1. NdN(100) on a ZrSi(010) substrate: ML-r²SCAN+rVV10 (remark: this method failed a lab check) interfacial work of separation 1.56 J/m2